Machine-learning estimates for real and hypothetical materials

Within ML-DFT-r2SCAN, Ba in Rh at 550 K is found to have a segregation free energy at grain boundaries (ΔF_seg) of -2.17 eV. Within ML-DFT-r2SCAN, Ni-doped Au at 400 K is found to have a segregation free energy at grain boundaries (ΔF_seg) of -0.14 eV. Within ML-DFT-r2SCAN, Sr dissolved in Co (hcp) at 600 K is found to have a segregation free energy at grain boundaries (ΔF_seg) of -1.86 eV. Within ML-DFT-r2SCAN, Ba-doped Cu at 750 K is found to have a segregation free energy at grain boundaries (ΔF_seg) of -2.28 eV. Within ML-DFT-r2SCAN, Ba dissolved in Co (hcp) at 500 K is found to have a segregation free energy at grain boundaries (ΔF_seg) of -2.07 eV. Zn in Rh at 750 K was studied in ML-DFT-r2SCAN, where its segregation free energy at grain boundaries (ΔF_seg) equals -0.24 eV. Within ML-DFT-r2SCAN, Si-doped Ni at 550 K is found to have a segregation free energy at grain boundaries (ΔF_seg) of -0.41 eV. Mn-doped Ni at 550 K was studied in ML-DFT-r2SCAN, where its segregation free energy at grain boundaries (ΔF_seg) equals -0.21 eV. O-doped Ta at 550 K was studied in ML-DFT-r2SCAN, where its segregation free energy at grain boundaries (ΔF_seg) equals -1.39 eV. Within ML-DFT-r2SCAN, Mg in Ni at 800 K is found to have a segregation free energy at grain boundaries (ΔF_seg) of -0.55 eV. Within ML-DFT-r2SCAN, Pt-doped Au at 500 K is found to have a segregation free energy at grain boundaries (ΔF_seg) of -0.06 eV. O-doped Ni at 400 K was studied in ML-DFT-r2SCAN, where its segregation free energy at grain boundaries (ΔF_seg) equals -1.33 eV.